# ML estimates (not first-principles results)

cubic InB₃P₄ (P4̄3m, no. 215) (300 K) was studied in ML-r2SCAN+rVV10, where its lattice thermal conductivity at a grain size of 100 nm equals 17 W/m·K.